Estimated by a model fitted to DFT

Q: What does surrogate r2SCAN give for interstitially diffusing Ta in charge state +5 in CaF2 (fluorite-type)?
A: The migration energy is 3.15 eV.

Task: estimate the estimated r2SCAN result for Na_C with a neighbouring V_C [+1] in 4H-SiC.
Answer: long-range migration barrier 4.92 eV

Q: What does ML-predicted r2SCAN give for C migration by the vacancy mechanism in GeO2 (P42/mnm) (rutile, on O's site, paired with a vacancy of O, charge +2)?
A: The migration energy is 2.57 eV.

Task: estimate the estimated HSE06 result for mobile interstitial I [+3] in hafnon, HfSiO4.
Answer: migration barrier 1.32 eV

Task: estimate the ML-predicted r2SCAN result for interstitial As, q = -1 in bulk 2H-WS2.
Answer: migration enthalpy 0.9 eV

Task: estimate the ML-predicted HSE06 result for the +3 state of interstitially diffusing As in LiTaO3 (rhombohedral).
Answer: hopping barrier for long-range diffusion 1.85 eV

Task: estimate the surrogate HSE06 result for Mo_int, q = +2 in ZrO2 (tetragonal).
Answer: migration barrier 2.47 eV

Task: estimate the ML-r2SCAN result for interstitially diffusing Au [+1] in zinc-blende CdTe.
Answer: long-range migration barrier 0.48 eV

Q: What does ML-r2SCAN give for vanadium migration by the interstitial mechanism in Y2O3 (Ia-3) (bixbyite, charge +5)?
A: The migration barrier is 1.9 eV.

Q: What does surrogate HSE06 give for vacancy-mediated niobium diffusion in La2O3 (P-3m1) (hexagonal, on La's site, paired with a vacancy of La, charge -1)?
A: The diffusion barrier is 2.06 eV.

Q: What does surrogate HSE06 give for mobile interstitial Ge [+2] in Al2O3 (corundum)?
A: The activation energy for migration is 2.43 eV.

Task: estimate the ML-r2SCAN result for C migration by the interstitial mechanism in In2O3 (Ia-3) (bixbyite, charge -2).
Answer: migration energy 2.04 eV

Q: What does ML-r2SCAN give for the interstitial Pd atom in the +2 charge state in Sc2O3 (Ia-3) (bixbyite)?
A: The migration barrier is 1.82 eV.

Task: estimate the estimated r2SCAN result for Ni atom at an interstitial site in the +1 charge state in HfO2 (monoclinic).
Answer: long-range migration barrier 2.64 eV

Task: estimate the estimated r2SCAN result for In on the C site paired with a C vacancy in TaC (Fm-3m) (rock-salt).
Answer: hopping barrier for long-range diffusion 4.6 eV

Q: What does estimated r2SCAN give for P_Ni bound to a nearest-neighbour Ni vacancy in fluorite-type NiSi2?
A: The hopping barrier for long-range diffusion is 2.78 eV.

Q: What does estimated HSE06 give for F_O–V_O pair in the +3 charge state in BeO (P63mc) (wurtzite)?
A: The activation energy for migration is 1.89 eV.

Task: estimate the estimated r2SCAN result for Ag_N with a neighbouring V_N in rock-salt TiN.
Answer: long-range migration barrier 3.61 eV

Q: What does surrogate HSE06 give for interstitial B, q = -1 in Ga2O3 (β-phase)?
A: The migration barrier is 1.66 eV.

Task: estimate the ML-estimated HSE06 result for Sb in interstitial configuration, q = +3 in rutile TiO2.
Answer: diffusion barrier 1.44 eV

Q: What does estimated r2SCAN give for Re_i^+1 in MgO (Fm-3m) (rock-salt)?
A: The migration barrier is 1.37 eV.

Task: estimate the ML-predicted HSE06 result for the -1 state of As on P moving with a neighbouring V_P in GaP (zinc-blende).
Answer: energy barrier for diffusion (excluding formation) 2.8 eV

Task: estimate the ML-predicted HSE06 result for substitutional Be on the Zn sublattice diffusing with a Zn vacancy with charge -2 in ZnS (zinc-blende).
Answer: migration barrier 1.58 eV

Q: What does ML-predicted r2SCAN give for Cd(i) carrying total charge +2 in diamond?
A: The long-range migration barrier is 2.4 eV.